Machine-learning estimates, not calculations

[estimated r2SCAN+rVV10] Fm-3m NiSi2(111) on Fm-3m CaO(100) (remark: this method failed a lab check: work of separation): ideal work of separation = 1.08 J m-2
[estimated r2SCAN+rVV10] P4/nmm TaMoN(001) on Im-3m Mo(110): ideal work of separation = 3.27 J m-2
[estimated r2SCAN+rVV10] Cd (0001)/AgGaS2 (103) interface (remark: this method failed a lab check: work of separation): ideal work of separation = 0.64 J m-2
[estimated r2SCAN+rVV10] TiH2 (101)/YbSi2 (11-20) interface: ideal work of separation = 1.49 J m-2
[estimated r2SCAN+rVV10] AlTi4N3 (0001)/HfB12 (110) interface: ideal work of separation = 5.48 J m-2
[estimated r2SCAN+rVV10] Ir4Si5 (001)/InSe (0001) (P63/mmc) interface (remark: this method failed a lab check: work of separation): ideal work of separation = 0.72 J m-2
[estimated r2SCAN+rVV10] Tl2O (0001)/B6As (01-12) interface: ideal work of separation = 0.78 J m-2
[estimated r2SCAN+rVV10] Cmcm BaPdS2(010) on I-42d CaGeN2(100): ideal work of separation = 1.19 J m-2
[estimated r2SCAN+rVV10] Ta2Si (112)/PtSe2 (0001) interface: ideal work of separation = 2.08 J m-2
[estimated r2SCAN+rVV10] YRh2 (110)/TaN (11-20) (P-62m) interface: ideal work of separation = 2.97 J m-2
[estimated r2SCAN+rVV10] Pt3Sn (111) on rock salt-type NbN (110) (remark: this method has passed no lab check, and failed one on pairs that react): ideal work of separation = 3.27 J m-2
[estimated r2SCAN+rVV10] TiN (100)/ThCu2P2 (0001) interface (remark: this method failed a lab check: work of separation): ideal work of separation = 1.08 J m-2
[estimated r2SCAN+rVV10] PdCu3 (110)/rhombohedral LaAlO3 (01-12) interface (remark: this method failed a lab check: work of separation): ideal work of separation = 1.42 J m-2
[estimated r2SCAN+rVV10] Mo2C (010)/Ca4As2O (103) interface (remark: this method failed a lab check: work of separation): ideal work of separation = 2.27 J m-2
[estimated r2SCAN+rVV10] LaH2 (110)/Au (100) interface: ideal work of separation = 1.92 J m-2
[estimated r2SCAN+rVV10] Pt5Se4 (001)/LiTl (100) interface: ideal work of separation = 2.03 J m-2